Machine-learning estimates, not calculations

Calculations on a nearest-neighbor pair of O on the N site and Al replacing a Si atom in β-Si3N4 with estimated HSE06 (remark: shallow levels aren't counted) yield a (0/-2) level measured from the valence band maximum of 4.79 eV.